Machine-learning estimates, not calculations

tetragonal hafnium oxide (001) on copper aluminum disulfide (110) | surrogate r2SCAN+rVV10 | work of separation 1.57 J m-2
CoAl(110) on Sr-ended SrMoO3(001) (cubic perovskite structure) | surrogate r2SCAN+rVV10 (remark: this method has passed no lab check, and failed one on pairs that react) | work of separation 1.28 J m-2
Zr<sub>3</sub>Al<sub>3</sub>C<sub>5</sub>(0001) on tantalum diarsenide (20-1) | surrogate r2SCAN+rVV10 | work of separation 2.39 J m-2
niobium diarsenide (001) on trivanadium silicide (100) | surrogate r2SCAN+rVV10 | work of separation 4 J m-2
bismuth oxybromide (001) on barium ditelluride (112) | surrogate r2SCAN+rVV10 | work of separation 0.34 J m-2
rubidium chloride (100) on magnesium oxide (100) | surrogate r2SCAN+rVV10 | work of separation 0.3 J m-2
silver(001) on Co-ended cobalt monosilicide (111) | surrogate r2SCAN+rVV10 (remark: this method has passed no lab check, and failed one on pairs that react) | work of separation 2.16 J m-2
zirconium digermanide (021) on aluminum(111) | surrogate r2SCAN+rVV10 | work of separation 1.72 J m-2
diniobium carbide (100) on silver indium selenide (101) | surrogate r2SCAN+rVV10 (remark: this method failed a lab check: work of separation) | work of separation 2.43 J m-2
palladium diantimonide (111) on RbTbS<sub>2</sub>(10-14) | surrogate r2SCAN+rVV10 (remark: this method failed a lab check: work of separation) | work of separation 0.92 J m-2
P4/mbm Hf3Si2(111) on Pnma Li3PO4(100) | surrogate r2SCAN+rVV10 (remark: this method failed a lab check: work of separation) | work of separation 0.83 J m-2
Ba<sub>2</sub>ZnO<sub>3</sub>(001) on gallium phosphide (110) | surrogate r2SCAN+rVV10 | work of separation 1.36 J m-2
tantalum arsenide (103) on calcium titanate (100) | surrogate r2SCAN+rVV10 (remark: this method failed a lab check: work of separation) | work of separation 0.9 J m-2
HfRu(111) on cubic carbon(111) | surrogate r2SCAN+rVV10 (remark: this method failed a lab check: work of separation) | work of separation 6.29 J m-2
LiRhO<sub>2</sub>(10-14) on tetragonal germanium dioxide (110) | surrogate r2SCAN+rVV10 | work of separation 1.39 J m-2
hafnium nitride (100) on scandium monogermanide (111) | surrogate r2SCAN+rVV10 | work of separation 2.03 J m-2
Ni<sub>3</sub>Ge(100) on barium zinc fluoride (010) | surrogate r2SCAN+rVV10 (remark: this method failed a lab check: work of separation) | work of separation 0.62 J m-2
LiZn(111) on calcium cyanamide (01-12) | surrogate r2SCAN+rVV10 (remark: this method failed a lab check: work of separation) | work of separation 0.8 J m-2
rubidium selenide (111) on Sr<sub>4</sub>As<sub>2</sub>O(001) | surrogate r2SCAN+rVV10 | work of separation 0.48 J m-2
Pmmn CuTe(001) on Pmmn Ag3Sn(001) | surrogate r2SCAN+rVV10 | work of separation 0.5 J m-2
ruthenium(10-10) on thallium antimony telluride (0001) | surrogate r2SCAN+rVV10 (remark: this method failed a lab check: work of separation) | work of separation 1.33 J m-2
Zr<sub>5</sub>Si<sub>3</sub>(10-10) on yttrium monoselenide (100) | surrogate r2SCAN+rVV10 | work of separation 1.96 J m-2
aluminum(111) on TmTl(111) | surrogate r2SCAN+rVV10 | work of separation 1.83 J m-2
pentamolybdenum trisilicide (110) on nickel monoaluminide (110) | surrogate r2SCAN+rVV10 | work of separation 3.52 J m-2
P6/mmm CoSn(10-10) on Im-3m Cr(110) | surrogate r2SCAN+rVV10 | work of separation 3.36 J m-2
LaPd<sub>3</sub>(111) on YZn(111) | surrogate r2SCAN+rVV10 | work of separation 2.55 J m-2
dysprosium(10-10) on diplatinum silicide (112) | surrogate r2SCAN+rVV10 | work of separation 3.95 J m-2
P-43m Cu3TaS4(110) on F-43m HoNiSb(110) | surrogate r2SCAN+rVV10 | work of separation 1.26 J m-2
PdGa(100) on indium monoselenide (0001) [P6<sub>3</sub>/mmc] | surrogate r2SCAN+rVV10 (remark: this method failed a lab check: work of separation) | work of separation 0.55 J m-2
Re(0001) on CoSi(001) (FeSi structure) | surrogate r2SCAN+rVV10 (remark: this method has passed no lab check, and failed one on pairs that react) | work of separation 4.3 J m-2
Fm-3m NbN(100) on P-4m2 CdZnTe2(112) [zincblende (110)] | surrogate r2SCAN+rVV10 (remark: this method failed a lab check: work of separation) | work of separation 0.79 J m-2
tungsten carbide (11-20) on ThIr<sub>5</sub>(10-10) | surrogate r2SCAN+rVV10 | work of separation 5.49 J m-2